A machine-learned model estimated all of the following values to approximate the stated functional; they are not calculations or measurements. Some random noise has been added.

Entry for a film of Pb(001) on Ti₂N(111) with an amount of F equivalent to 0.75 ML at the interface (remark: this method has passed no lab check, and failed one on pairs that react): estimated r²SCAN+rVV10 work of separation after relaxation = about 0.5 J/m^2.
The estimated r²SCAN+rVV10 value of the work of adhesion (energy per area to part the interface into relaxed surfaces, leaving the impurity where the energy is lower) for LiTaO₃(101̄0) covered first with S at a dose of 1.2e15 cm^-2 and then with Au(111) (remark: this method failed a lab check: a work of adhesion's change between two substrates) is 0.4 J/m^2.
At the estimated r2SCAN meta-GGA level, the work of separation after relaxation for an overlayer of TiAl(101) on Ta₂C(011̄2) with 3.5 atoms of S per square nanometre at the buried interface (remark: not checked against measurements) is 2.3 J/m^2.
If estimated r²SCAN+rVV10 is used for the Cu(111)-on-MoSi-terminated Mo₃Si(001) interface carrying P at 7.4 atoms per nm² (remark: this method has passed no lab check, and failed one on pairs that react), the resulting work of separation (relaxed separated slabs minus the joined interface, per unit area, with the impurity on its preferred side) is about 2.17 J/m^2.
The estimated r²SCAN+rVV10 value of the relaxed separation work (lower of the values for leaving the impurity on the film or on the substrate) for the W(110)/CaF₂(111) interface after the addition of a sheet density of 1.2e15 S atoms per cm² (remark: this method failed a lab check: a work of adhesion's change between two substrates) is 0.52 J/m^2.
